These calculated values have been blurred a little, so none is exact

Formula  Space group  Case  Functional  Result
diamond cubic Si  -  N-on-Si substitution directly beside an extra N atom between lattice sites  approximate HSE06  binding energy at E_F = mid-gap 2.4 eV
HfZrO4  Pc  C substituting for O adjacent to Ta on the Hf sublattice, an ordered alloy  approximate HSE06  binding energy (positive if they attract) (C_O(-2) + Ta_Hf(+1) → C_O–Ta_Hf(-1)) 0.51 eV